These calculated values have been blurred a little, so none is exact

| compound | space group | case | theory | remark | result |
|---|---|---|---|---|---|
| monoclinic HfO2 | - | interstitial fluorine atom paired with an interstitial hydrogen atom (F_i–H_i) | approximate DFT-HSE06 | F_i–H_i can rearrange into a lower defect; the host may rearrange around F_i(0); F_i can rearrange into a lower defect | pair binding energy (isolated defects minus complex) for F_i^0 + H_i^1+ ⇌ (F_i-H_i)^1+ 0.42 eV |
| C-type Y2O3 | - | substitutional hafnium on the yttrium site paired with an interstitial hydrogen atom (Hf_Y–H_i) | approximate DFT-HSE06 | at or just beyond a band edge in HSE06 | transition level ε(1-/2-) measured from the VBM 5.49 eV |
| monoclinic Ga2O3 | - | substitutional germanium on the gallium site paired with substitutional tin on the gallium site (GeGa–SnGa) | approximate DFT-HSE06 | at or just beyond a band edge in HSE06 | transition level ε(2+/0) measured down from the CBM 0.16 eV |
| MgO | - | oxygen-vacancy-assisted migration of oxygen-site fluorine, q = +1 | approximate DFT-HSE06 | At the highest saddle the closed shell isn't the lowest electronic state | migration barrier for 3D diffusion 4.15 eV |
| tetragonal ZrO2 | - | Cl_i diffusion, q = -1 | approximate DFT-r2SCAN | The r2SCAN search in the smaller supercell gave a path whose top lies 0.7 eV above this path's highest saddle in that same cell; With this defect the whole of the smaller supercell can distort from the tetragonal structure, and fall in r2SCAN by 1.8 eV; The lowest form's or the saddle's largest moves, in the smaller cell and then in HSE06, add up to over 0.8 Å, so HSE06's value is less sure | E_mig within the (0 0 1) plane 0.76 eV |
| bixbyite In2O3 | No. 206 | substitutional zinc on the indium site paired with an interstitial hydrogen atom (Zn_In–H_i) | approximate DFT-HSE06 | - | transition level ε(1+/0) measured from the VBM 0.23 eV |
| θ-Al2O3 | No. 12 | substitutional fluorine on the oxygen site paired with substitutional hafnium on the aluminum site (FO–HfAl) | approximate DFT-HSE06 | - | pair binding energy (isolated defects minus complex) for F_O^0 + Hf_Al^1- ⇌ (F_O-Hf_Al)^1- 1.86 eV |
| rutile TiO2 | - | Ta_i diffusion, q = +5 | approximate DFT-r2SCAN | r2SCAN's barrier changed by -0.34 eV from the smaller supercell to the larger, so it may not be converged in the cell's size; In r2SCAN another form that isn't compact lies up to 0.2 eV below the one that the barrier counts from | E_mig within the (0 0 1) plane 1.17 eV |
| cuprite Cu2O | - | As_i diffusion, q = +1 | approximate DFT-r2SCAN | The lowest form's or the saddle's largest moves, in the smaller cell and then in HSE06, add up to over 0.8 Å, so HSE06's value is less sure | migration barrier for 3D diffusion 0.63 eV |
| zircon (ZrSiO4) | - | missing oxygen atom paired with a missing oxygen atom (VO–VO) | approximate DFT-HSE06 | - | pair binding energy (isolated defects minus complex) for V_O^1- + V_O^1- ⇌ (V_O-V_O)^2- 0.58 eV |
| Si | - | gold at a substitutional site paired with indium at a substitutional site (AuSi–InSi) | approximate DFT-HSE06 | - | transition level ε(1+/0) measured from the VBM 0.51 eV |
| 3C-SiC | - | F_i diffusion, q = -1 | approximate DFT-r2SCAN | At the lowest form or the saddle a carrier is only weakly bound, and spreads over much of the supercell; At the highest saddle the closed shell isn't the lowest electronic state | migration barrier for 3D diffusion 2.44 eV |
| α-quartz GeO2 | P3121 | Hf on Ge's site next to a vacancy of O | approximate DFT-HSE06 | - | pair binding energy (isolated defects minus complex) for Hf_Ge^0 + V_O^0 ⇌ (Hf_Ge-V_O)^0 -0.61 eV |
| GaP | - | substitutional tellurium on the phosphorus site paired with substitutional tellurium on the phosphorus site (TeP–TeP) | approximate DFT-HSE06 | the host may rearrange around Te_P–Te_P(0) | pair binding energy (isolated defects minus complex) for Te_P^1+ + Te_P^1+ + 2 e⁻ ⇌ (Te_P-Te_P)^0 0.39 eV |
| HfZrO4 | No. 7 | substitutional aluminum on the zirconium site paired with substitutional yttrium on the hafnium site (AlZr–YHf), atomically ordered alloy | approximate DFT-HSE06 | the host may rearrange around Al_Zr–Y_Hf(+1); the host may rearrange around Al_Zr(+1) | pair binding energy (isolated defects minus complex) for Al_Zr^1+ + Y_Hf^0 ⇌ (Al_Zr-Y_Hf)^1+ 1.44 eV |
| ZnO | - | zinc-vacancy-assisted migration of zinc-site scandium, q = -1 | approximate DFT-r2SCAN | - | E_mig within the (0 0 1) plane 1.54 eV |
| AlN | - | aluminum-vacancy-assisted migration of aluminum-site lanthanum, q = -3 | approximate DFT-r2SCAN | - | E_mig within the (0 0 1) plane 3.49 eV |
| alpha-quartz SiO2 | - | substitutional carbon on the oxygen site paired with substitutional germanium on the silicon site (CO–GeSi) | approximate DFT-HSE06 | C_O–Ge_Si can rearrange into a lower defect | pair binding energy (isolated defects minus complex) for C_O^2- + Ge_Si^0 ⇌ (C_O-Ge_Si)^2- 0.93 eV |
| Si2N2O | Cmc21 | N on O's site next to O on N's site | approximate DFT-HSE06 | - | pair binding energy (isolated defects minus complex) for neutral defects 4 eV |
| wurtzite GaN | P63mc | Ca on Ga's site next to interstitial F | approximate DFT-HSE06 | Ca_Ga–F_i can rearrange into a lower defect | transition level ε(1-/2-) measured from the VBM 1.77 eV |
| InGaZnO4 | P2/m | Ge migration by the interstitial mechanism, ordered crystalline, charge +2 | approximate DFT-HSE06 | - | migration barrier along [0 1 0] 1.51 eV |
| HfSiO4 | I41/amd | P on Si's site next to P on Si's site | approximate DFT-HSE06 | - | transition level ε(2+/0) measured from the VBM 5.8 eV |
| h-BN | P63/mmc | B on N's site next to Mg on B's site | approximate DFT-HSE06 | - | pair binding energy (isolated defects minus complex) for B_N^0 + Mg_B^0 ⇌ (B_N-Mg_B)^0 3.42 eV |
| GaAs | - | substitutional boron on the gallium site paired with substitutional silicon on the gallium site (BGa–SiGa) | approximate DFT-HSE06 | - | pair binding energy (isolated defects minus complex) for neutral defects -0.13 eV |